- (114)-oriented Ta₃CdB₃ surface in Cmcm: ML-DFT-r2SCAN electron work function 4.3 eV
- (101̄0)-oriented Hf₂Nb₃N₄ surface in P3̄m1: ML-DFT-r2SCAN electron work function 3.8 eV
- KTiS2 in P-3m1, (01-11) surface: ML-DFT-r2SCAN electron work function 2.7 eV
- (011̄5)-oriented Ba₂IrAl₂ surface in R3̄m: ML-DFT-r2SCAN electron work function 2.8 eV
- Co3IrSb12 in R-3, (10-11) surface: ML-DFT-r2SCAN electron work function 4.6 eV
- (101)-oriented CaPt₂Si surface in Pnma: ML-DFT-r2SCAN electron work function 2.9 eV
- (202̄1)-oriented SrCu₃Ga₂ surface in P6/mmm: ML-DFT-r2SCAN electron work function 3.3 eV
- (100)-oriented Sc₂ZrVOs₄ surface in P4/mmm: ML-DFT-r2SCAN electron work function 4.3 eV
- (001)-oriented Y₂Zr₂N₃ surface in C2/m: ML-DFT-r2SCAN electron work function 3.4 eV
- VWGaB2 in Pmmn, (201) surface: ML-DFT-r2SCAN electron work function 4.6 eV
- (202̄1)-oriented ThV₅ surface in P6/mmm: ML-DFT-r2SCAN electron work function 3.5 eV
- Pd2GaTe3 in I-42d, (111) surface: ML-DFT-r2SCAN electron work function 4.9 eV
- (110)-oriented W₂NbAl surface in Cmcm: ML-DFT-r2SCAN electron work function 4.3 eV
- (112)-oriented BaRhPdInSn surface in P4/nmm: ML-DFT-r2SCAN electron work function 3.5 eV
- (110)-oriented ScGa₂ surface in Cmcm: ML-r²SCAN+rVV10 electron work function 4.2 eV
- (100)-oriented V₁₂ReOs₃ surface in Fm3̄: ML-DFT-r2SCAN electron work function 4.2 eV
- (131)-oriented Zr₆Th₃N₂ surface in C2/m: ML-DFT-r2SCAN electron work function 3.4 eV
- (210)-oriented Cs₂OsP₂ surface in Ibam: ML-RPBE electron work function 2.0 eV
- (321)-oriented Co₄Zn₉ surface in I4̄3m: ML-DFT-r2SCAN electron work function 4.4 eV
- (101̄0)-oriented Nb₅O₃B surface in P6₃/mcm: ML-DFT-r2SCAN electron work function 3.9 eV
- SrCdBi2 in I4/mmm, (105) surface: ML-r²SCAN+rVV10 electron work function 3.6 eV
- (11̄0)-oriented Mg₄InGa₂ surface in P1: ML-DFT-r2SCAN electron work function 3.8 eV
- (331)-oriented Os₂TiSn surface in Fm3̄m: ML-r²SCAN+rVV10 electron work function 4.4 eV
- (101)-oriented LaNiIn₃ surface in Pnma: ML-DFT-r2SCAN electron work function 3.6 eV
- La3Ir2Pd2Ge4 in Immm, (010) surface: ML-DFT-r2SCAN electron work function 3.5 eV
- BaAg3Au in I4mm, (001) surface: ML-DFT-r2SCAN electron work function 3.2 eV
- (0001)-oriented MgHf₆Fe₇ surface in R3̄: ML-DFT-r2SCAN electron work function 3.7 eV
- (101̄1)-oriented Sc₁₇HfB₃₆ surface in R3̄m: ML-DFT-r2SCAN electron work function 3.7 eV
- (101̄0)-oriented Rh₃Sn₂Bi surface in P6̄2m: ML-DFT-r2SCAN electron work function 4.4 eV
- (100)-oriented La₂Pt₃In₅ surface in Cmc2₁: ML-DFT-r2SCAN electron work function 3.8 eV
- (110)-oriented Zr₂₄Zn₂AuC₁₂ surface in I4/m: ML-DFT-r2SCAN electron work function 3.3 eV
- (201)-oriented Ni₄Se surface in P4̄2₁c: ML-r²SCAN+rVV10 electron work function 4.7 eV